README: all listed values are machine-learned estimates of what the stated method would give and should not be cited as calculations or measurements. Some random noise has been added.

For a system consisting of the Ru interstitial located at the Si(110)/CaSi boundary (remark: an idealized interface), the ML-r²SCAN interfacial segregation energy (energy at the preferred interface site, taking the semiconductor interior as zero) is -1.7 eV.
The ML-r²SCAN functional places the segregation energy per atom (most stable interface position minus a position inside the semiconductor) for one C atom in place of a host Si atom at the boundary between Si(100) and a film of NbCrN (relaxed from COD 1528599) (remark: an idealized interface) at -0.6 eV.
This section concerns the Cr_i defect at the boundary between SiGe(110) and a film of V (remark: an idealized interface), whose best-site segregation energy (interface minus semiconductor interior) in ML-r²SCAN is about -2.56 eV.
We consider the Ge-on-Si substitution where TiN meets Si(110) (remark: an idealized interface), for which the ML-r²SCAN segregation energy (best interface site versus semiconductor bulk, negative values favour pile-up) is -0.42 eV.
Property: interfacial dopant segregation energy; system: an interface between NiGa (CsCl type) and SiGe(100) containing an interstitial Ru atom (remark: an idealized interface); ML-r²SCAN value: -1.8 eV.
For an interface between Eu (bcc) and Si(100) containing the Au interstitial (remark: an idealized interface), the dopant segregation energy (positive if the dopant prefers the semiconductor interior to every interface site) expected from ML-r²SCAN is -6.78 eV.
In this work, the interfacial segregation energy for Sb on the Ge sublattice in the interfacial region of GdSi₂/Ge(100) (remark: an idealized interface) at the ML-r²SCAN level is -1.05 eV.
ML-r²SCAN predicts the solute segregation energy (energy with the dopant at its preferred interface site less that with it in the semiconductor) for one W atom in an interstitial position in the interfacial region of Ti₃Pt₅ (relaxed from COD 1522192)/Si(111) (remark: an idealized interface) to be about -2.70 eV.
Question: For the Cl interstitial at an interface site in the Pt₃Si/SiGe(100) stack (remark: an idealized interface), what is the segregation energy (best interface site versus semiconductor bulk, negative values favour pile-up) in ML-r²SCAN? Answer: -1.1 eV.
